# Properties predicted by machine learning for possibly hypothetical materials

Task: estimate the ML-DFT (r2SCAN) result for the amorphous SiO2/HfO2 interface modified by an oxide layer of 50 at.% Rb and 50 at.% Ta on a cation basis (remark: a learned potential made the glass; this method failed a lab check; the HfO2 is largely crystalline).
Answer: V_t shift -1.183 V

Q: What does ML-hybrid DFT (HSE06) give for Sn-site vanadium in SnMgAg2Se4 [I-42m, #121] (remark: further charges may be stable)?
A: The trap level E_t − E_v (0/-) is 0.56 eV.

Q: What does ML-DFT (r2SCAN) give for Mg3CTe [Pm-3m, #221]?
A: The ε_elec from r2SCAN is 9.4.

Task: estimate the ML model of the study of a defect (r2SCAN, against HSE06's band edges) result for H in an interstitial position (H_i) in Pd3NiS4 [P42/m, #84] (remark: further charges may be stable).
Answer: ΔE_f of the defect at midgap under optimal growth conditions for its formation 0.49 eV

Q: What does ML-DFT (r2SCAN) give for the (110) surface of MgMoO4 [F-43m]?
A: The surface energy per unit area is 0.47 J m⁻².

Task: estimate the ML-DFT (r2SCAN) result for SrIrSbAl3 [Pmma, #51].
Answer: bulk modulus B 66 GPa

Task: estimate the ML-r2SCAN on a learned potential's paths result for vacancy-mediated O self-diffusion in IrLa3Rb2K3O10 [Pma2, #28] (ion charge: -2, path: the easiest).
Answer: barrier height for migration 1.05 eV

Task: estimate the ML-r2SCAN with HSE06's shift result for amorphous Hf60Sc25Si15 oxynitride with 20% N (remark: a learned potential made the glass; this method failed a lab check).
Answer: predicted Tauc gap energy E_T 4.12 eV